Rough figures, taken from calculations and perturbed at random

compound; space group; case; functional; remark; result
HZO; Pc; aluminum-for-hafnium substitution, ordered alloy; approximate HSE06 hybrid DFT; -; (-1/0) acceptor level below the conduction band 4.9 eV
silicon-I; -; gold substitutional next to interstitial chromium; approximate HSE06 hybrid DFT; -; (0/+1) donor level below the conduction band 1.4 eV
zinc-blende gallium arsenide; F4̄3m; tellurium-for-arsenic substitution next to a tellurium-for-arsenic substitution; approximate HSE06 hybrid DFT; -; pair binding energy for (Te_{As}-Te_{As})[+2] formed from Te_{As}[+1] + Te_{As}[+1] (isolated defects minus complex) -0.36 eV
rhombohedral lanthanum aluminate; R3̄c; interstitial tantalum (Taᵢ) diffusion, charge state +5; approximate r2SCAN meta-GGA; In r2SCAN a form with the displaced host atom further from the guest, or the host further rearranged, lies up to 0.7 eV below the lowest compact form; migration barrier for 3D percolation 4.21 eV
polar orthorhombic hafnium oxide; Pca2₁; interstitial bromine (Brᵢ) diffusion, charge state +1; approximate HSE06 hybrid DFT; -; migration energy along [1 0 0] 1.8 eV
BN; F-43m; Ca migration by the vacancy mechanism, zinc-blende, on B's site, paired with a vacancy of B, charge -4; approximate r2SCAN meta-GGA; -; migration barrier for 3D percolation 4.35 eV
monoclinic ZrO2; P21/c; C on O's site next to Ga on Zr's site; approximate HSE06 hybrid DFT; -; pair binding energy for (C_{O}-Ga_{Zr})[+2] formed from C_{O}[+3] + Ga_{Zr}[-1] (isolated defects minus complex) 2.95 eV
alpha-quartz germanium dioxide; P3₁21; hafnium-for-germanium substitution next to a vacant oxygen site; approximate HSE06 hybrid DFT; -; pair binding energy for (Hf_{Ge}-Va_{O})[+2] formed from Hf_{Ge}[0] + Va_{O}[+2] (isolated defects minus complex) 1.17 eV
wurtzite aluminum nitride; P6₃mc; arsenic-for-nitrogen substitution; approximate HSE06 hybrid DFT; "As_N can rearrange into a lower defect; at or just beyond a band edge in HSE06"; (-1/0) acceptor level above the valence band 5.84 eV
rutile SnO2; P42/mnm; In on Sn's site next to In on Sn's site; approximate HSE06 hybrid DFT; -; pair binding energy for (In_{Sn}-In_{Sn})[-2] formed from In_{Sn}[-1] + In_{Sn}[-1] (isolated defects minus complex) -0.2 eV
corundum (alumina); -; carbon-for-aluminum substitution next to a silicon-for-aluminum substitution; approximate HSE06 hybrid DFT; "C_Al–Si_Al(-2) has rearranged away from the named sites; the host may rearrange around C_Al–Si_Al(-2); the host may rearrange around C_Al(-3)"; pair binding energy for (C_{Al}-Si_{Al})[-2] formed from C_{Al}[-3] + Si_{Al}[+1] (isolated defects minus complex) 2.25 eV
wurtzite gallium nitride; -; sulfur-for-nitrogen substitution next to a silicon-for-gallium substitution; approximate HSE06 hybrid DFT; -; pair binding energy for (S_{N}-Si_{Ga})[+2] formed from S_{N}[+1] + Si_{Ga}[+1] (isolated defects minus complex) -0.73 eV